| Compound | Space group | Method | Result |
|---|---|---|---|
| MgCd3Te4 | I-42m | ML-r2SCAN, quasi-harmonic to first order | r2SCAN-calculated average linear thermal expansivity at T = 300 K 5.6 ppm/K |
| MoSi3 | I4/mmm | ML-r2SCAN | mean linear CTE at 300 K 7.1 ppm/K |
| BaCa3O4 | Pm-3m | ML-r2SCAN, quasi-harmonic to first order | r2SCAN-calculated average linear thermal expansivity at T = 300 K 15.5 ppm/K |
| BeBi2Ga2O11Ti2 | Pmc21 | ML-r2SCAN | mean linear CTE at 300 K 7.3 ppm/K |
| B2O4Sn | I4/mmm | ML-r2SCAN, quasi-harmonic to first order | r2SCAN-calculated average linear thermal expansivity at T = 300 K 12.5 ppm/K |
| NNdPb | P4/nmm | ML-r2SCAN, quasi-harmonic to first order | r2SCAN-calculated average linear thermal expansivity at T = 300 K 14.4 ppm/K |
| HfMgN2 | P63/mmc | ML-r2SCAN, quasi-harmonic to first order | r2SCAN-calculated average linear thermal expansivity at T = 300 K 8.3 ppm/K |
| Cu2La2S3Se3Sr2 | P-1 | ML-r2SCAN, quasi-harmonic to first order | r2SCAN-calculated average linear thermal expansivity at T = 300 K 14.0 ppm/K |